# Surrogate-model predictions (not simulated directly)

With ML-r²SCAN+U and HSE06, we obtain for FeGe(BO3)2 (P-1, triclinic) a static εr of 8.7.
With ML-r²SCAN, we obtain for Cd(OH)2·H2O (R3, rhombohedral) a static εr of 6.6.
With ML-r²SCAN, we obtain for Er4Sn3O12 (P1, triclinic) a static εr of 16.1.
With ML-r²SCAN, we obtain for Ti2TcO6 (Pnnm, orthorhombic) a static εr of 87.
With ML-r²SCAN, we obtain for ZnTiNb2O8 (P2, monoclinic) a static εr of 40.7.
Calculations on manganochromite (MnCr2O4) with ML-HSEsol yield a static εr of 9.7.
Calculations on Ag2CrS4 (Pnma) with ML-r²SCAN yield a static εr of 13.3.
With ML-r²SCAN and r²SCAN+rVV10, we obtain for AgGaSnS4 (I-4, tetragonal) a static εr of 8.8.
With ML-r²SCAN, we obtain for LiZnTaO4 (P-1, triclinic) a static εr of 12.0.
Calculations on CdGa2O4 (R-3m, rhombohedral) with ML-r²SCAN and HSE06 yield a static εr of 9.0.
Calculations on RbCr2TaO6 (P21/c, monoclinic) with ML-r²SCAN yield a static εr of 12.1.
With ML-r²SCAN+U and HSE06, we obtain for KMg(HCO2)3 (P6322, hexagonal) a static εr of 4.82.
Calculations on Ca2Ta2O7 (Imma, orthorhombic) with ML-r²SCAN yield a static εr of 62.7.
Calculations on K3ScS3 (R3m, rhombohedral) with ML-r²SCAN and r²SCAN+rVV10 yield a static εr of 7.1.
Calculations on ZnCd4O5 (I-4) with ML-r²SCAN yield a static εr of 12.5.
With ML-r²SCAN and HSE06, we obtain for Na2CoSe2 (Ibam) a static εr of 9.4.